tetragonal Ba2 Ir1 N1 [I-42d, #122] was studied in ML-r²SCAN, where its imaginary part of the interband dielectric function at 1.5 eV equals 9.
Within ML-r²SCAN, CaAg3In2 [P63/mmc] is found to have a max. plasma freq. of 6.1 eV.
Within ML-r²SCAN+rVV10, orthorhombic Ga10 La2 Mg6 Te25 Ti3 [Amm2, #38] is found to have a N(EF) of 0.10 per eV per atom.
rhombohedral Al1 Y1 Zn2 [R-3m, #166] was studied in ML-r²SCAN, where its imaginary part of the interband dielectric function at 0.75 eV equals 41.
triclinic Al1 O3 P1 Se1 [P1, #1] (at 300 kelvin) was studied in ML-r²SCAN, where its percent of lattice heat conduction due to interband phonon tunneling equals 3.
Al2Ge3B4Te3O24 [P-1] was studied in ML-r²SCAN+U shifted to the HSE06 gap, where its Abbe number equals 46.
Within ML-r²SCAN, tetragonal Ir1 Ni2 P1 [P4/mmm, #123] is found to have a reflectivity for light of wavelength 550 nm of 59 %.
Within ML-r²SCAN, orthorhombic In5 Se1 [Cmmm, #65] is found to have an estimated energy gap including spin-orbit interaction of 0.0 eV.